Estimates, from a fitted model

# ML-estimated heat of formation [eV/atom]; ML-estimated highest phonon frequency [wavenumbers]; ML-estimated shear modulus [GPa]; ML-estimated bulk modulus [gigapascals]
sodium zirconium oxide (NaZrO₃) is -3.01 740 65 122
silicon monoxide is -2.12 870 35.9 39.4
Pd-Au compound Pd₂Au₁₁ is -0.05 161 34.0 175
ZnH₆SO₇ is -1.32 3542 16.9 36.8
BiBH₂O₅ (C2/c, #15) is -1.44 2725 28.0 49.0
yttrium rhodium boride (YRh₁₂B₆) is -0.44 586 87 236
calcium aluminum fluoride (CaAl₂F₈) is -3.98 700 42.4 79
Cl₅V (P2₁/c, #14) is -1.08 519 5.6 9.5
Ca-Bi compound Ca₅Bi₃ is -0.94 212 23.8 38.9
calcium gallium hydride (CaGaH₅) is -0.22 1858 20.7 29.9
barium aluminum osmium fluoride (Ba₉Al₂Os₃F₃₆) is -3.51 668 21.1 47.3
Ni-Nb-Mg compound Ni₂NbMg is -0.18 298 50 141
KCa₈ScAs₄S₄ is -1.76 345 32.1 51
manganese thallium bromide (MnTlBr₃) is -1.12 181 9.5 21.5
gallium(II) bromide is -1.05 324 6.5 12.3
SrLu2CuO5 is -3.06 711 71 144
Gd₆Ge₄O₁₇ is -3.08 818 45.9 110
magnesium zirconium copper sulfide (MgZrCuS₄) is -1.39 382 29.4 77
PSc(SO₄)₂ is -2.20 1319 22.1 32.5
vanadium silicide (VSi₄) (Im3̄m, #229) is -0.24 453 123 142
sodium ytterbium rhenium bromide (Na₆YbRe₃Br₂₁) is -1.16 259 5.7 14.0
magnesium molybdenum nitride (Mg₃MoN₄) is -0.93 906 59 116
CrCu3O6 is -1.13 914 30.6 67
lithium yttrium nitride (Li₃YN₂) is -0.96 580 74 89
TeBr is -0.25 192 8.2 15.7
K₂BaGaSnF₉ is -3.11 536 18.6 37.2
platinum hydride (PtH₂) is 0.07 1328 38.1 139
CPt₃S₆ is -0.22 985 19.9 40.9
BO is -2.08 1528 41.3 43.1
praseodymium boride (PrB₂) is -0.56 645 107 137
CaCo4Si5O15 is -2.59 1057 63 124
Ni2NF is -0.75 622 67 156